Surrogate-model predictions

surrogate r²SCAN+rVV10 predicts that P-3m1 SrZn2P2(0001) on I4/mmm Ba2HfS4(110) has a work of separation per unit area of 0.47 J m-2.

surrogate r²SCAN+rVV10 gives orthorhombic SrRuO3 (100)/ilmenite-type CaSnO3 (10-14) (remark: this method failed a lab check: work of separation) a work of separation per unit area of 1.92 J m-2.

surrogate r²SCAN+rVV10 gives monoclinic LaNbO4 (110)/InSe (0001) (P-6m2) a work of separation per unit area of 0.33 J m-2.

surrogate r²SCAN+rVV10 predicts that cubic NbRuSb (100)/orthorhombic RuSb2 (010) has a work of separation per unit area of 2.04 J m-2.

surrogate r²SCAN+rVV10 gives orthorhombic Pt3Ge2 (001)/α-SrTa2O6 (101) (remark: this method failed a lab check: work of separation) a work of separation per unit area of 0.99 J m-2.

surrogate r²SCAN+rVV10 predicts that cubic SrTl (100)/cubic LiCl (100) (remark: this method failed a lab check: work of separation) has a work of separation per unit area of 0.43 J m-2.

surrogate r²SCAN+rVV10 gives rhombohedral MgCN2 (11-20)/trirutile ZnSb2O6 (100) a work of separation per unit area of 0.94 J m-2.

surrogate r²SCAN+rVV10 gives Al (111) in contact with Ga-terminated Ti2GaC (0001) (remark: this method has passed no lab check, and failed one on pairs that react) an interface separation energy of 2.12 J m-2.